Estimated by a model fitted to DFT

ZrRh3 (110) [Pm-3m] on an YGe (001) [Cmcm] substrate / ML-estimated r2SCAN+rVV10 / work of separation 3.87 J m-2
P42/mnm IrO2(110) on P21/c Pt5Se4(001) / ML-estimated r2SCAN+rVV10 / work of separation 1.08 J m-2
Pm-3m Ni3Ge(100) on I4/mmm Y2BiO2(001) / ML-estimated r2SCAN+rVV10 / work of separation 3.27 J m-2
TaO2 (101) [P4_2/mnm] on an As (0001) [R-3m] substrate / ML-estimated r2SCAN+rVV10 / work of separation 0.69 J m-2
TbMg (100) [Pm-3m] on a VN (100) [Fm-3m] substrate / ML-estimated r2SCAN+rVV10 / work of separation 2.69 J m-2
Pnma ThSe2(100) on Pm-3m RbCaF3(110) / ML-estimated r2SCAN+rVV10 / work of separation 0.93 J m-2
Sb (0001) [R-3m] on a BaSnF6 (11-20) [R-3] substrate / ML-estimated r2SCAN+rVV10 (remark: this method failed a lab check: work of separation) / work of separation 0.27 J m-2
TiRu (100) [Pm-3m] on a Zr3AlN (021) [Cmcm] substrate / ML-estimated r2SCAN+rVV10 / work of separation 5.35 J m-2
TiGa3 (001) [I4/mmm] on a Cr (100) [Im-3m] substrate / ML-estimated r2SCAN+rVV10 / work of separation 2.83 J m-2
Fm-3m Al(110) on Pm-3m ScPd3(111) / ML-estimated r2SCAN+rVV10 / work of separation 3.12 J m-2
Y2C3 (110) [I-43d] on a SrHfO3 (001) [Pnma] substrate / ML-estimated r2SCAN+rVV10 (remark: this method failed a lab check: work of separation) / work of separation 1.76 J m-2
SnTe (100) [Fm-3m] on a Mg3NF3 (100) [Pm-3m] substrate / ML-estimated r2SCAN+rVV10 / work of separation 0.51 J m-2
ErAs (100) [Fm-3m] on a ZnP2 (001) [P4_32_12] substrate / ML-estimated r2SCAN+rVV10 (remark: this method failed a lab check: work of separation) / work of separation 0.75 J m-2
Im-3m Nb(111) on Im-3m W(111) / ML-estimated r2SCAN+rVV10 / work of separation 7.49 J m-2
Re (10-10) [P6_3/mmc] on a BaMg2P2 (10-11) [P-3m1] substrate / ML-estimated r2SCAN+rVV10 (remark: this method failed a lab check: work of separation) / work of separation 1.95 J m-2
Y (0001) coating on Al2O3 (11−20) (corundum type) / ML-estimated r2SCAN+rVV10 (remark: this method failed a lab check: a work of adhesion's change between two substrates) / work of separation 2.18 J m-2